{"compound": "Y2Ga", "space_group": "I4/mcm", "method": "ML-r2SCAN", "remark": "without LO-TO splitting", "top optical phonon [cm-1]": 172}